Machine-learning estimates, not calculations

Compound & Symmetry & Case & Theory & Result \\
\hline
polar orthorhombic HfO$_{2}$ & Pca2$_{1}$ & Co–Ti defect pair ($\mathrm{Co_{i}}$–$\mathrm{Ti_{Hf}}$) & estimated HSE & binding energy for $\mathrm{Ti_{Hf}}^{1-}$ + $\mathrm{Co_{i}}^{1-}$ → ($\mathrm{Ti_{Hf}}$-$\mathrm{Co_{i}}$)$^{2-}$ (> 0 is attractive) 0.57 eV \\
3C-SiC & F$\bar{4}$3m & K–Zr defect pair ($\mathrm{K_{i}}$–$\mathrm{Zr_{C}}$) & surrogate HSE & binding energy for $\mathrm{Zr_{C}}^{2+}$ + $\mathrm{K_{i}}^{1+}$ → ($\mathrm{Zr_{C}}$-$\mathrm{K_{i}}$)$^{3+}$ (> 0 is attractive) -0.28 eV \\